amorphous Zr₀.₅₆Hf₀.₃₇Si₀.₀₇Ox was studied in ML-r²SCAN with HSE06's shift (remark: a learned potential made the glass; this method failed a lab check), where its estimated Tauc gap equals 5.22 eV.